Machine-learning estimates

Compound & Theory & Remark & Equilibrium wetting angle θeq [degrees] \\
\hline
Pb(001) on a ReO3(110) substrate & ML-r2SCAN+rVV10 & this method failed a lab check & 63 \\
Cd(0001) on KCl(001) (rock salt structure) & ML-r2SCAN+rVV10 & this method failed a lab check & 114 \\
Sb(0001) on a B-terminated W2B(001) substrate & ML-r2SCAN+rVV10 & this method failed a lab check & 0 \\
Hf(0001) on a ZnWO4(010) substrate & ML-r2SCAN+rVV10 & this method failed a lab check & 66 \\